Machine-learning estimates, not calculations

ML-predicted r2SCAN+rVV10 run on Pd3Sn(111) on top of ThRh3(111) finished: ideal work of separation = 3.7 J/m2
ML-predicted r2SCAN+rVV10 run on Pm-3m RuAl(100) on P21/c As2Se3(010) (remark: this method failed a lab check: work of separation) finished: ideal work of separation = 3.1 J/m2
ML-predicted r2SCAN+rVV10 run on CuScO2(10-10) on top of SnSe2(0001) finished: ideal work of separation = 0.4 J/m2
ML-predicted r2SCAN+rVV10 run on P4/mmm TaRu(111) on P42/mnm MgF2(100) (remark: this method failed a lab check: work of separation) finished: ideal work of separation = 1 J/m2
ML-predicted r2SCAN+rVV10 run on Im-3m Nb(100) on P4/mcc NbTe4(110) finished: ideal work of separation = 2.6 J/m2
ML-predicted r2SCAN+rVV10 run on IrGe(011) on top of Tm(0001) finished: ideal work of separation = 4.1 J/m2
ML-predicted r2SCAN+rVV10 run on I41/amd Mo2N(101) on P63/mmc Ti2GaC(0001) finished: ideal work of separation = 4.4 J/m2
ML-predicted r2SCAN+rVV10 run on Fm-3m ThSe(100) on P-4m2 InGaSb2(001) [zincblende (100)] (remark: this method failed a lab check: work of separation) finished: ideal work of separation = 1.2 J/m2
ML-predicted r2SCAN+rVV10 run on Cu(100) on top of AgGaS2(103) (remark: this method failed a lab check: work of separation) finished: ideal work of separation = 1.7 J/m2
ML-predicted r2SCAN+rVV10 run on KMgF3(100) on top of LiI(100) finished: ideal work of separation = 0.4 J/m2
ML-predicted r2SCAN+rVV10 run on Im-3m Cs(110) on P63/mcm Nb5N6(10-10) finished: ideal work of separation = 1 J/m2
ML-predicted r2SCAN+rVV10 run on Pnma YCrO3(001) on R-3m Ba3V2O8(01-12) finished: ideal work of separation = 1.5 J/m2
ML-predicted r2SCAN+rVV10 run on P-62m Pd2Si(10-10) on I4/m Nb21S8(100) finished: ideal work of separation = 3.2 J/m2
ML-predicted r2SCAN+rVV10 run on Ca(001) on an YOF(0001) (rhombohedral oxyfluoride type) substrate (remark: this method failed a lab check: a work of adhesion's change between two substrates) finished: ideal work of separation = 0.6 J/m2
ML-predicted r2SCAN+rVV10 run on P63mc BeO(10-10) on F-43m AlP(110) finished: ideal work of separation = 0.4 J/m2
ML-predicted r2SCAN+rVV10 run on Ti3Al(20-21) on top of Pt2Si(112) finished: ideal work of separation = 4.1 J/m2
ML-predicted r2SCAN+rVV10 run on Au(100) on top of NdS2(100) (remark: this method failed a lab check: work of separation) finished: ideal work of separation = 1.1 J/m2
ML-predicted r2SCAN+rVV10 run on Pm-3m TbHg(100) on I-43d Y2C3(100) finished: ideal work of separation = 2.8 J/m2
ML-predicted r2SCAN+rVV10 run on VNi3(101) on top of YCu5(10-10) finished: ideal work of separation = 4.1 J/m2
ML-predicted r2SCAN+rVV10 run on I4/mmm NbPd3(101) on Fm-3m Ag(111) finished: ideal work of separation = 2.8 J/m2
ML-predicted r2SCAN+rVV10 run on KO(110) on top of LaInO3(100) finished: ideal work of separation = 0.9 J/m2
ML-predicted r2SCAN+rVV10 run on CaGa2As2(10-14) on top of Y2SiO5(11-1) finished: ideal work of separation = 1.3 J/m2
ML-predicted r2SCAN+rVV10 run on P42/mnm SnO2(101) on P63/mmc CuAlO2(11-20) finished: ideal work of separation = 1.9 J/m2
ML-predicted r2SCAN+rVV10 run on CaSe(100) on top of AlF3(0001) finished: ideal work of separation = 0.4 J/m2